Neural-network predictions for known or invented materials (not calculations).

Calculations on a tantalum interstitial (Ta_i) in monoclinic O5 Ta2 (#12) (at the defect's most favorable μ limit) with ML-r2SCAN with HSE06 band edges (remark: further charges may be stable) yield a formation energy with the Fermi level at midgap of -1.96 eV. Calculations on a sulfur vacancy (V_S) in orthorhombic Cs2 Mo1 S4 (#62) (at the defect's most favorable μ limit) with ML-r2SCAN with HSE06 band edges (remark: further charges may be stable) yield a formation energy with the Fermi level at midgap of 1.37 eV. Calculations on aluminum substituting for zinc (Al_Zn) in triclinic Au1 Ga1 Se5 Te4 Zn7 (#2) with an ML model of the study of a defect (r2SCAN+rVV10, against HSE06's band edges) (remark: further charges may be stable) yield a mid-gap defect formation energy in the most favourable chemical-potential limit of 0.55 eV. With an ML model of the study of a defect (r2SCAN, against HSE06's band edges), we obtain for nickel substituting for hafnium (Ni_Hf) in tetragonal Hf1 O4 Sr2 (#138) (remark: further charges may be stable) a mid-gap defect formation energy in the most favourable chemical-potential limit of 0.06 eV. With ML-r2SCAN+rVV10 with HSE06 band edges, we obtain for aluminum substituting for tin (Al_Sn) in orthorhombic Ca1 Cu2 S4 Sn1 (#20) (at the defect's most favorable μ limit) (remark: further charges may be stable) a formation energy with the Fermi level at midgap of 0.15 eV. Calculations on Zn vacancy in Li2ZnTiS4 (P3) (in the growth that favours it most) with ML-r2SCAN with HSE06 band edges (remark: further charges may be stable) yield a formation energy with the Fermi level at midgap of 1.67 eV. With ML-r2SCAN with HSE06 band edges, we obtain for chlorine substituting for selenium (Cl_Se) in tetragonal Ag1 Cd1 Cu1 Se4 Si1 (#82) (at the defect's most favorable μ limit) (remark: further charges may be stable) a formation energy with the Fermi level at midgap of 0.80 eV. Calculations on fluorine substituting for oxygen (F_O) in brownmillerite-type Ca2Al2O5 (at the defect's most favorable μ limit) with ML-r2SCAN with HSE06 band edges (remark: further charges may be stable) yield a formation energy with the Fermi level at midgap of -0.09 eV. Calculations on a hydrogen interstitial (H_i) in cubic Au3 Bi4 Dy3 (#220) with an ML model of the study of a defect (r2SCAN, against HSE06's band edges) (remark: further charges may be stable) yield a mid-gap defect formation energy in the most favourable chemical-potential limit of 1.45 eV. Calculations on titanium substituting for copper (Ti_Cu) in trigonal Cu2 Ga1 In1 O4 (#164) (at the defect's most favorable μ limit) with ML-r2SCAN with HSE06 band edges (remark: further charges may be stable) yield a formation energy with the Fermi level at midgap of 4.18 eV. With ML-r2SCAN+rVV10 with HSE06 band edges, we obtain for Y on K's site in CsKBa2Y2S6 (C2/m) (in the growth that favours it most) (remark: further charges may be stable) a formation energy with the Fermi level at midgap of -1.68 eV. With ML-r2SCAN with HSE06 band edges, we obtain for Sr on Bi's site in SrBi2B4O10 (P21/c) (in the growth that favours it most) (remark: further charges may be stable) a formation energy with the Fermi level at midgap of 0.19 eV. Calculations on a hydrogen interstitial (H_i) in kesterite Ag2ZnSnTe4 (at the defect's most favorable μ limit) with ML-r2SCAN+rVV10 with HSE06 band edges (remark: further charges may be stable) yield a formation energy with the Fermi level at midgap of 1.66 eV. Calculations on Cr on Ge's site in Ge2SiS4 (P21/c) (in the growth that favours it most) with ML-r2SCAN+rVV10 with HSE06 band edges (remark: further charges may be stable) yield a formation energy with the Fermi level at midgap of 1.32 eV. With ML-r2SCAN with HSE06 band edges, we obtain for antimony substituting for bismuth (Sb_Bi) in half-Heusler HoPdBi (at the defect's most favorable μ limit) (remark: further charges may be stable) a formation energy with the Fermi level at midgap of -0.05 eV. Calculations on oxygen substituting for tellurium (O_Te) in orthorhombic Ag1 La1 S1 Sr1 Te2 (#63) (at the defect's most favorable μ limit) with ML-r2SCAN+rVV10 with HSE06 band edges (remark: further charges may be stable) yield a formation energy with the Fermi level at midgap of 2.13 eV. Calculations on a zinc-on-sodium antisite defect (Zn_Na) in orthorhombic Na2 Sn1 Te4 Zn1 (#31) (at the defect's most favorable μ limit) with ML-r2SCAN with HSE06 band edges (remark: further charges may be stable) yield a formation energy with the Fermi level at midgap of 0.51 eV. With ML-r2SCAN with HSE06 band edges, we obtain for interstitial O in Be3V2O8 (R-3m) (in the growth that favours it most) (remark: further charges may be stable) a formation energy with the Fermi level at midgap of 3.18 eV. With an ML model of the study of a defect (r2SCAN, against HSE06's band edges), we obtain for a silver interstitial (Ag_i) in tetragonal Pd1 S1 (#84) (remark: further charges may be stable) a mid-gap defect formation energy in the most favourable chemical-potential limit of 0.98 eV. With ML-r2SCAN with HSE06 band edges, we obtain for an oxygen interstitial (O_i) in orthorhombic Ca2 O4 Zr1 (#55) (at the defect's most favorable μ limit) (remark: further charges may be stable) a formation energy with the Fermi level at midgap of 1.14 eV. With ML-r2SCAN with HSE06 band edges, we obtain for Cl on O's site in ZnSnO3 (R-3) (in the growth that favours it most) (remark: further charges may be stable) a formation energy with the Fermi level at midgap of 0.58 eV. Calculations on O on Te's site in GaTeI (Pca21) with an ML model of the study of a defect (r2SCAN+rVV10, against HSE06's band edges) (remark: further charges may be stable) yield a mid-gap defect formation energy in the most favourable chemical-potential limit of 1.29 eV. With ML-r2SCAN with HSE06 band edges, we obtain for silicon substituting for antimony (Si_Sb) in monoclinic In1 O4 Sb1 (#14) (at the defect's most favorable μ limit) (remark: further charges may be stable) a formation energy with the Fermi level at midgap of 3.08 eV. With ML-r2SCAN with HSE06 band edges, we obtain for silicon substituting for carbon (Si_C) in monoclinic H28C9N8O3 (#15) (at the defect's most favorable μ limit) (remark: further charges may be stable) a formation energy with the Fermi level at midgap of 2.36 eV.